# Output of a DFT surrogate for materials that may not exist

When Er5Si3 on Si(110) is calculated with ML-r²SCAN with HSE06 band edges (remark: this method failed a lab check; 4f levels left out), the n-type SBH is 0.36 eV. We ran ML-r²SCAN with HSE06 band edges on a WN/6H-SiC (0001) Schottky junction (remark: this method failed a lab check) and found that its n-type SBH is 0.68 eV. We ran ML-r²SCAN with HSE06 band edges on a Rh/6H-SiC (0001) Schottky junction (remark: this method failed a lab check) and found that its n-type SBH is 1.70 eV. When Cr3Ga on Ge(110) is calculated with ML-r²SCAN with HSE06 band edges (remark: this method failed a lab check), the n-type SBH is 0.50 eV.